Surrogate-model predictions

ferroelectric orthorhombic HfO2, Mn_i–Si_Hf pair by ML-HSE (remark: shallow levels aren't counted) => E(+5/+4) - E_VBM 0.91 eV
quartz (O2Si) (P3_221), Cu_Si–Al_Si pair by surrogate HSE (remark: shallow levels aren't counted) => E(-1/-2) - E_VBM 2.76 eV
HfO4Zr (Pc), Fe_i–Sr_Hf pair, an ordered alloy by surrogate HSE (remark: shallow levels aren't counted) => E(-2/-3) - E_VBM 5.46 eV
monoclinic O2Zr (P2_1/c), Ge_Zr–B_Zr pair by ML-predicted HSE (remark: shallow levels aren't counted) => E(-1/-3) - E_VBM 3.82 eV
θ-Al2O3, V_Al–As_O pair by surrogate HSE (remark: shallow levels aren't counted) => E(+4/+3) - E_VBM 0.96 eV
4H-SiC (P63mc), interstitial Mn next to interstitial O by ML-HSE (remark: shallow levels aren't counted) => E(+2/+1) - E_VBM 0.83 eV
hafnon (HfO4Si), N_i–Ga_Si pair by ML-estimated HSE (remark: shallow levels aren't counted) => E(-2/-3) - E_VBM 5.36 eV
diamond cubic Si (Fd-3m), O on Si's site next to interstitial Co by ML-predicted HSE (remark: shallow levels aren't counted) => E(+1/0) - E_VBM 0.61 eV
GaN, Cu_i–Li_Ga pair by ML-predicted HSE (remark: shallow levels aren't counted) => E(+1/0) - E_VBM 0.61 eV
diamond-cubic Ge (Fd-3m), Te on Ge's site next to interstitial Li by estimated HSE (remark: shallow levels aren't counted) => E(+3/+1) - E_VBM 0.44 eV